| Compound | Symmetry | Theory | Result |
|---|---|---|---|
| K2Cd(SiO3)2 | P2_1/c | ML-DFT-r2SCAN | ε_∞ 2.63 |
| NaSr4Be2Zr2B6O18Cl3 | P4_2nm | ML-DFT-r2SCAN | ε_∞ 2.90 |
| EuBi2O4F | P4/mmm | ML-r²SCAN and HSE06 | ε_∞ 4.71 |
| La4Ge3 | I-43d | ML-DFT-r2SCAN | r2SCAN high-frequency relative permittivity 24.0 |
| Lu2Sc3Al3O12 | P6_3/m | ML-DFT-r2SCAN | r2SCAN high-frequency relative permittivity 3.77 |
| Li2CoTe2O8 | P-1 | ML-r²SCAN+U and HSE06 | ε_∞ 3.60 |
| CuIrF6 | P-1 | ML-r²SCAN and HSE06 | ε_∞ 3.12 |
| LiCaNpMnS4 | C2/m | ML-HSEsol | ε_∞ 5.69 |
| Cs7RbSnSb4 | Fd-3m | ML-DFT-r2SCAN | r2SCAN high-frequency relative permittivity 6.10 |
| LiH2C5O4 | P-1 | ML-DFT-r2SCAN | r2SCAN high-frequency relative permittivity 2.71 |
| Tl12AgPd3I25 | P4/nmm | ML-DFT-r2SCAN | ε_∞ 7.57 |
| LiZn2InSeS3 | R-3m | ML-DFT-r2SCAN | r2SCAN high-frequency relative permittivity 5.67 |
| Ba4BiTaO8 | Cmmm | ML-DFT-r2SCAN | ε_∞ 4.59 |
| Sr12Ca3Ti3P12N2 | P-1 | ML-DFT-r2SCAN | r2SCAN high-frequency relative permittivity 7.12 |
| Tl2CdSiSe4 | I-42m | ML-DFT-r2SCAN | r2SCAN high-frequency relative permittivity 7.97 |
| K2NaTeS2Cl | Amm2 | ML-DFT-r2SCAN | r2SCAN high-frequency relative permittivity 3.52 |
| GdCuO3 | Pnma | ML-DFT-HSE06 | ε_∞ 6.64 |
| Sr2Si2Sb3P | C2 | ML-r²SCANh | ε_∞ 10.1 |
| La2O2(GeN2) | P-3m1 | ML-DFT-r2SCAN | ε_∞ 5.33 |
| KC3O3 | Fddd | ML-DFT-HSE06 | ε_∞ 3.15 |
| K3Re6SiH3O23 | P-1 | ML-DFT-HSE06 | ε_∞ 2.69 |
| CuSeO4 | Pnma | ML-r²SCAN and HSE06 | ε_∞ 3.37 |
| ScAs | F-43m | ML-HSE06, on the structure from r²SCAN+rVV10 | high-frequency dielectric constant (HSE06) 7.03 |
| K2AcYPb6Se5S5 | P-1 | ML-DFT-HSE06 | ε_∞ 8.2 |
| LuScO3 | Pnma | ML-DFT-HSE06 | ε_∞ 4.07 |
| Ag3Cr7O12 | P6_3/mcm | ML-DFT-HSE06 | ε_∞ 5.08 |
| InGa2Sb3 | Cc | ML-DFT-r2SCAN | r2SCAN high-frequency relative permittivity 15.8 |
| MgCo2O4 | Pnma | ML-DFT-r2SCAN | r2SCAN high-frequency relative permittivity 7.16 |
| SrSn(AsO4)2 | P-3m1 | ML-DFT-HSE06 | ε_∞ 2.91 |
| Mg4Ti9Zn2O24 | P2_1 | ML-r²SCANh | ε_∞ 4.51 |
| Li3Sr2NbO6 | C2/m | ML-DFT-r2SCAN | r2SCAN high-frequency relative permittivity 3.60 |
| cubic Ni3B7O13Cl | - | ML-DFT-HSE06 | ε_∞ 3.27 |